Surrogate-model predictions for known or invented materials (not calculations).

We ran ML-r2SCAN+rVV10 on BL AsI₃ (remark: this method failed a lab check) and found that its W_sep is 0.209 J m-2.

We ran ML-r2SCAN+rVV10 on BL ReOBr (remark: this method failed a lab check) and found that its W_sep is 0.261 J m-2.

When BL LiClO₂ is calculated with ML-r2SCAN+rVV10 (remark: this method failed a lab check), the W_sep is 0.285 J m-2.

We ran ML-r2SCAN+rVV10 on BL ZrBr (remark: this method failed a lab check) and found that its W_sep is 0.277 J m-2.